Q: What does ML-r2SCAN, quasi-harmonic to first order give for FePd3Si8 (Pm-3m)?
A: The mean linear thermal expansion at 300 K by r2SCAN is 9.7 10⁻⁶/K.

Q: What does ML-r2SCAN, quasi-harmonic to first order give for ZrY2O5 (Cmcm, no. 63)?
A: The mean linear thermal expansion at 300 K by r2SCAN is 4.3 10⁻⁶/K.

Q: What does ML-r2SCAN give for OsY2N3 (P21, no. 4)?
A: The mean linear thermal expansion at 300 K is 6.5 ppm/K.

Q: What does ML-r2SCAN, quasi-harmonic to first order give for W4ThHf3Ba4O24 (P21, no. 4)?
A: The mean linear thermal expansion at 300 K by r2SCAN is 7.2 10⁻⁶/K.

Q: What does ML-r2SCAN, quasi-harmonic to first order give for Ga12InMg3 (P4/mmm, no. 123)?
A: The mean linear thermal expansion at 300 K by r2SCAN is 24.5 10⁻⁶/K.

Task: estimate the ML-r2SCAN, quasi-harmonic to first order result for Gd4C3 (I-43d, no. 220).
Answer: mean linear thermal expansion at 300 K by r2SCAN 11.0 10⁻⁶/K

Q: What does ML-r2SCAN give for Y4Mn2Cr3B24Pt (C2/m)?
A: The mean linear thermal expansion at 300 K is 6.1 ppm/K.

Q: What does ML-r2SCAN give for Ga2Ti (Cmcm, no. 63)?
A: The mean linear thermal expansion at 300 K is 12.5 ppm/K.

Task: estimate the ML-r2SCAN, quasi-harmonic to first order result for Al2RhPu (Cmcm, no. 63).
Answer: mean linear thermal expansion at 300 K by r2SCAN 10.5 10⁻⁶/K

Q: What does ML-r2SCAN, quasi-harmonic to first order give for Ga2AgLa6 (P4/mcc, no. 124)?
A: The mean linear thermal expansion at 300 K by r2SCAN is 13.2 10⁻⁶/K.

Task: estimate the ML-r2SCAN, quasi-harmonic to first order result for ZnLi2At4 (I-42m, no. 121).
Answer: mean linear thermal expansion at 300 K by r2SCAN 22.8 10⁻⁶/K

Q: What does ML-r2SCAN give for Sc3Gd2Rb5O10 (Cmcm, no. 63)?
A: The mean linear thermal expansion at 300 K is 12.2 ppm/K.